Estimated by a model fitted to DFT

α-quartz silicon dioxide, Si-site Y adjacent to Si-site P (YSi–PSi) by ML-predicted hybrid DFT (HSE06) => pairing energy (P_Si¹⁺ + Y_Si¹⁻ ⇌ (P_Si–Y_Si)⁰, energy cost of separating the pair) 1.63 eV